Estimated by a model fitted to DFT

1. 4H-SiC [P63mc], interstitial H next to interstitial Mn: ML-predicted HSE06 (remark: shallow levels aren't counted) position of the 0/-1 level above the VBM 3 eV